According to ML-HSE06, O vacancy in La3Cu4ScO8 (P63/mmc) (remark: further charges may be stable) has a transition level above valence band (+1/0) of 1.62 eV.

At the ML-r2SCAN with HSE06 band edges level, W substituting for Ta in triclinic Bi3TaO7 (No. 2) (remark: further charges may be stable) shows a transition level above valence band (+1/0) of 2.74 eV.

At the ML-r2SCAN with HSE06 band edges level, interstitial S in orthorhombic CaB4S7 (No. 31) (remark: further charges may be stable) shows a transition level above valence band (+1/0) of 1.13 eV.

At the ML-r2SCAN with HSE06 band edges level, interstitial O in monoclinic BaSi(AsO4)2 (No. 12) (remark: further charges may be stable) shows a transition level above valence band (+1/0) of 1.79 eV.

At the ML-r2SCAN+rVV10 with HSE06 band edges level, Ga substituting for Zr in trigonal zirconium(IV) sulfide (ZrS2) (No. 164) (remark: further charges may be stable) shows a transition level above valence band (+1/0) of 0.29 eV.

At the ML-r2SCAN with HSE06 band edges level, interstitial O in HFeO2 (R-3m) (remark: further charges may be stable) shows a transition level above valence band (+1/0) of 1.34 eV.

At the ML-r2SCAN with HSE06 band edges level, F substituting for S in orthorhombic scandium sesquisulfide (Sc2S3) (No. 70) (remark: further charges may be stable) shows a transition level above valence band (+1/0) of 1.98 eV.

At the ML-r2SCAN+rVV10 with HSE06 band edges level, Sb substituting for Sn in hexagonal tin(IV) sulfide (SnS2) (No. 186) (remark: further charges may be stable) shows a transition level above valence band (+1/0) of 1.40 eV.

According to ML-r2SCAN with HSE06 band edges, Nb substituting for Pt in monoclinic Pt3SeS2 (No. 15) (remark: further charges may be stable) has a transition level above valence band (+1/0) of 1.28 eV.

At the ML-r2SCAN with HSE06 band edges level, interstitial Ge in rhombohedral magnesium metagermanate (MgGeO3) (No. 148) (remark: further charges may be stable) shows a transition level above valence band (+1/0) of 4.41 eV.

At the ML-r2SCAN with HSE06 band edges level, Ge on the In site in tetragonal AgInGeS4 (No. 82) (remark: further charges may be stable) shows a transition level above valence band (+1/0) of 1.99 eV.

At the ML-HSE06 level, Nb substituting for Zr in orthorhombic MgZr2O5 (No. 63) (remark: further charges may be stable) shows a transition level above valence band (+1/0) of 4.26 eV.

At the ML-HSE06 level, Zn on the Ge site in tetragonal ZnGa2GeN4 (No. 111) (remark: further charges may be stable) shows a transition level above valence band (+1/0) of 0.23 eV.

At the ML-HSE06 level, La substituting for Ca in rhombohedral CaAl2O(BO3)2 (No. 167) (remark: further charges may be stable) shows a transition level above valence band (+1/0) of 5.90 eV.

According to ML-r2SCAN with HSE06 band edges, a Sn vacancy in tetragonal Zn2SnSiP4 (No. 82) (remark: further charges may be stable) has a transition level above valence band (+1/0) of 0.84 eV.

According to ML-DD-RSH-CAM, S on F's site in MgF2 (Fm-3m) (remark: further charges may be stable) has a transition level above valence band (+1/0) of 5.97 eV.